Estimated by a model fitted to DFT

Mg on Hf's site next to interstitial O in monoclinic HfO2 (P21/c) was studied in ML-DFT-HSE06 (remark: shallow levels aren't counted), where its charge-state transition level (−2/−4) referenced to the VBM equals 3.04 eV.